Estimated by a model fitted to DFT

| Compound | Symmetry | Case | Functional | Result |
|---|---|---|---|---|
| BN | F-43m | As on N's site next to Br on N's site | ML-HSE06 hybrid DFT | binding energy E$_{b}$ (positive = bound) for As$_{\mathrm{N}}^{0}$ + Br$_{\mathrm{N}}^{2+}$ -> (As$_{\mathrm{N}}$–Br$_{\mathrm{N}}$)$^{2+}$ -0.09 eV |
| CuAu-I ordered In$_{0.5}$Ga$_{0.5}$As | P$\bar{4}$m2, tetragonal | As-site vacancy neighboring Lu replacing In (VAs–LuIn), ordered alloy phase | surrogate HSE06 hybrid DFT | binding energy E$_{b}$ (positive = bound) for Lu$_{\mathrm{In}}^{0}$ + V$_{\mathrm{As}}^{1+}$ -> (Lu$_{\mathrm{In}}$–V$_{\mathrm{As}}$)$^{1+}$ 0.18 eV |